Machine-learning estimates, not calculations

2H-MoS2 in P63/mmc, interstitial Co next to interstitial H
functional: ML-predicted DFT-HSE06
binding energy Eb for Co_{i}⁺ + H_{i}⁺ → (Co_{i}–H_{i})²⁺ (positive if bound): -0.25 eV

baddeleyite-type HfO2, P_{O}–Ta_{Hf} complex
functional: estimated DFT-HSE06
binding energy Eb for P_{O}⁺ + Ta_{Hf}⁺ → (P_{O}–Ta_{Hf})²⁺ (positive if bound): 0.14 eV

C in Fd-3m, I on C's site next to interstitial Cu
functional: estimated DFT-HSE06
binding energy Eb for neutral defects (positive if bound): 2.57 eV

bixbyite In2O3 in No. 206, Cu_{In}–W_{In} complex
functional: ML-estimated DFT-HSE06
binding energy Eb for Fermi level at the conduction band minimum (positive if bound): 2.47 eV

beta-Si3N4 in No. 176, Mn_{Si}–Y_{Si} complex
functional: surrogate DFT-HSE06
binding energy Eb for Mn_{Si}²⁻ + Y_{Si}⁻ → (Mn_{Si}–Y_{Si})³⁻ (positive if bound): -1.06 eV

wurtzite ZnO in No. 186, Sn_{Zn}–Ta_{Zn} complex
functional: surrogate DFT-HSE06
binding energy Eb for neutral defects (positive if bound): 0.22 eV

Si-I, In_{Si}–Mn_{i} complex
functional: ML-estimated DFT-HSE06
binding energy Eb for In_{Si}⁻ + Mn_{i}²⁺ → (In_{Si}–Mn_{i})⁺ (positive if bound): 1.15 eV

rhombohedral AlLaO3 in No. 167, Na_{La}–Y_{Al} complex
functional: surrogate DFT-HSE06
binding energy Eb for Na_{La}⁰ + Y_{Al}⁰ → (Na_{La}–Y_{Al})⁰ (positive if bound): 0.8 eV